MnSiP (P$\bar{3}$m1) was studied in ML-DFT (r2SCAN), where its volume-normalized absorption cross section of a small nanosphere in water (700–1350 nm) equals 4.93 μm²/μm³.
intermetallic Sc$_3$Sn$_5$ (Fddd) was studied in ML-DFT (r2SCAN), where its volume-normalized absorption cross section of a small nanosphere in water (700–1350 nm) equals 4.08 μm²/μm³.
La$_{12}$Ga$_4$Ni$_2$Sb$_3$P$_3$ (Amm2) was studied in ML-DFT (r2SCAN), where its volume-normalized absorption cross section of a small nanosphere in water (700–1350 nm) equals 6.36 μm²/μm³.
YPb$_3$Se$_3$S (P1) was studied in ML-r2SCAN+rVV10, where its volume-normalized absorption cross section of a small nanosphere in water (700–1350 nm) equals 3.46 μm²/μm³.
Within ML-DFT (r2SCAN), intermetallic YRh$_3$ (R$\bar{3}$m) is found to have a volume-normalized absorption cross section of a small nanosphere in water (700–1350 nm) of 3.16 μm²/μm³.
Within ML-DFT (r2SCAN), Ti$_2$Ni$_2$Cu$_2$InGa (P$\bar{4}$m2) is found to have a volume-normalized absorption cross section of a small nanosphere in water (700–1350 nm) of 5.76 μm²/μm³.
the scandium indium gallium carbide Sc$_4$InGaC$_2$ (P$\bar{6}$m2) was studied in ML-DFT (r2SCAN), where its volume-normalized absorption cross section of a small nanosphere in water (700–1350 nm) equals 5.42 μm²/μm³.
Within ML-DFT (r2SCAN), Ba5Al2Ge2 (P1) is found to have a volume-normalized absorption cross section of a small nanosphere in water (700–1350 nm) of 5.50 μm²/μm³.
the rhodium platinum germanide Rh$_3$PtGe$_4$ (Pm) was studied in ML-DFT (r2SCAN), where its volume-normalized absorption cross section of a small nanosphere in water (700–1350 nm) equals 4.10 μm²/μm³.
intermetallic Ca$_2$PdIn (P4/mmm) was studied in ML-DFT (r2SCAN), where its volume-normalized absorption cross section of a small nanosphere in water (700–1350 nm) equals 4.24 μm²/μm³.
La2PtIr3Ge4 (P-4m2) was studied in ML-DFT (r2SCAN), where its volume-normalized absorption cross section of a small nanosphere in water (700–1350 nm) equals 5.77 μm²/μm³.
Lu2RuIrP2O2 (P-4m2) was studied in ML-DFT (r2SCAN), where its volume-normalized absorption cross section of a small nanosphere in water (700–1350 nm) equals 5.86 μm²/μm³.